Product: BiInTeSe<sub>2</sub>
ML-estimated high-frequency dielectric constant: 20.1